ML-r²SCAN gives hexagonal Mg2HfTa3N6 (space group P63/mcm) an estimated band gap of 0.00 eV.